Estimates from a network trained on simulations for possibly hypothetical materials (not simulated directly)

* AlGaN<sub>2</sub>(000-1) covered by Ti<sub>5</sub>Si<sub>3</sub>: ML-r2SCAN meta-GGA interfacial energy γ 0.27 J/m²
* Co<sub>2</sub>NZr<sub>6</sub> (space group P2<sub>1</sub>/c, monoclinic), neutral N-site vacancy, N-rich limit: ML-r2SCAN meta-GGA formation energy 4.06 eV
* a-As–Sb–Te (37 at.% As, 17 at.% Sb and 46 at.% Te): ML-r²SCAN+D3 (remark: a learned potential made the glass) formation energy per atom 0.09 eV per atom
* Li<sub>2</sub>O(111) (antifluorite type) covered by W(110): ML-r²SCAN+rVV10 (remark: this method failed a lab check) separation work 0.64 J/m²
* Ca2YVO6 (space group P21/c), (001) surface: ML-r2SCAN meta-GGA surface energy γ 1.00 J/m²
* Ag<sub>3</sub>AsCs<sub>4</sub>PtSe<sub>5</sub> (space group Ama2, orthorhombic): ML-r2SCAN meta-GGA CBM effective mass 1.38 m_0
* GeMg<sub>2</sub>O<sub>4</sub> (space group Fd-3m, cubic), Ni incorporated on the Ge sublattice: ML-r²SCAN with HSE06 band edges (remark: further charges may be stable) charge-state transition level (0/-) referenced to the VBM 2.42 eV
* a-Hf-B-Si-O-N (cation ratio Hf:B:Si = 68:23:9, N/(N+O) = 0.22): ML-r²SCAN+rVV10 (remark: a learned potential made the glass) gravimetric density 7.74 g/cm^3
* P-doped Al at 900 K: ML-r2SCAN meta-GGA grain boundary segregation free energy -0.56 eV
* B<sub>3</sub>Gd<sub>2</sub>O<sub>9</sub>Y (space group Pbcn, orthorhombic): ML-r2SCAN meta-GGA predicted energy gap 4.98 eV
* Lu3PSe2 (space group C2/c), (10-1) surface: ML-DFT (PBEsol) surface energy γ 0.73 J/m²
* Er(GdO<sub>3</sub>)<sub>3</sub>·2H<sub>2</sub>O (space group P-1, triclinic): ML-r²SCAN+rVV10 (remark: 4f levels left out) predicted energy gap 3.83 eV
* Bi<sub>4</sub>Ge<sub>3</sub>O<sub>14</sub>Ti (space group R-3m, rhombohedral), neutral O-site vacancy, O-rich limit: ML-r2SCAN meta-GGA formation energy 3.71 eV
* Ga<sub>8</sub>Ir<sub>2</sub>Mn (space group F-43m, cubic): ML-r2SCAN meta-GGA ω<sub>p</sub> 2.86 eV
* CPa (space group Fm-3m, cubic): ML-r2SCAN meta-GGA formation energy per atom -0.53 eV per atom
* Sc<sub>2</sub>SeSi(001) (space group I4<sub>1</sub>/amd, tetragonal): ML-r2SCAN meta-GGA electron work function 4.18 eV
* a-Mg-B-Ta-O-N (cation ratio Mg:B:Ta = 43:35:22, N/(N+O) = 0.35): ML-r²SCAN+rVV10 (remark: a learned potential made the glass) gravimetric density 4.72 g/cm^3
* junction between β-Al<sub>0.5</sub>In<sub>0.25</sub>Ga<sub>1.25</sub>O<sub>3</sub> and β-Al<sub>1.5</sub>Ga<sub>0.5</sub>O<sub>3</sub>, strained to β-AlGaO<sub>3</sub> (001): an ML model of a dielectric-dependent hybrid + spin-orbit coupling (remark: this method failed a lab check) barrier height for electrons going from β-Al<sub>0.5</sub>In<sub>0.25</sub>Ga<sub>1.25</sub>O<sub>3</sub> to β-Al<sub>1.5</sub>Ga<sub>0.5</sub>O<sub>3</sub> 1.23 eV
* HfO<sub>2</sub>(110) (polar orthorhombic hafnia structure) covered by Pd(111): ML-r²SCAN+rVV10 (remark: this method failed a lab check) separation work 1.68 J/m²
* Fm-3m ZrB12(100) on Ibam Ba2ZnBi2(010): ML-r²SCAN+rVV10 with HSE06 band edges (remark: this method failed a lab check) n-type Schottky barrier height 0.18 eV
* Ge<sub>2</sub>LaRuZn (space group R3m, rhombohedral): ML-r2SCAN meta-GGA formation energy per atom -0.50 eV per atom
* Ge<sub>4</sub>Ir<sub>3</sub>PdY<sub>2</sub> (space group Immm, orthorhombic): ML-r2SCAN meta-GGA G 57 GPa
* Cl-doped Al at 650 K: ML-r2SCAN meta-GGA grain boundary segregation free energy -1.41 eV
* Ba<sub>5</sub>O<sub>10</sub>PaTa (space group Fd-3m, cubic): ML-HSE06 hybrid DFT formation energy per atom -3.11 eV per atom